Crystal; Theory; Remark; Ideal work of separation with unrelaxed surfaces [J/m2]
V₃Ir gate electrode on a-SiO₂; ML-r2SCAN; a learned potential made the glass; 2.0
largely disordered BePt gate electrode on a-HfO₂; ML-r2SCAN; a learned potential made the glass; 3.0
Pt3Os on amorphous Al2O3 with 7 O/nm² between them; ML-r2SCAN; a learned potential made the glass; 1.7
TaCr on amorphous HfO2; ML-r2SCAN; a learned potential made the glass; 3.2
crystalline MoTaN2 on amorphous ZrO2 with 2 O/nm² between them; ML-r2SCAN; a learned potential made the glass; 3.7
Pt₃Rh gate electrode on a-Al₂O₃, with 2 O/nm² at the interface; ML-r2SCAN; a learned potential made the glass; 1.5
Ru₃Si gate electrode on a-Al₂O₃; ML-r2SCAN; a learned potential made the glass; 1.4
Mn₃Rh gate electrode on a-ZrO₂; ML-r2SCAN; a learned potential made the glass; 2.4
largely disordered IrRh gate electrode on a-ZrO₂, with 4.5 O/nm² at the interface; ML-r2SCAN; a learned potential made the glass; 2.0
Ta₃Si gate electrode on a-ZrO₂; ML-r2SCAN; a learned potential made the glass; 2.9
largely disordered MoPt gate electrode on a-HfO₂; ML-r2SCAN; a learned potential made the glass; 2.8
HfV gate electrode on a-ZrO₂; ML-r2SCAN; a learned potential made the glass; 4.4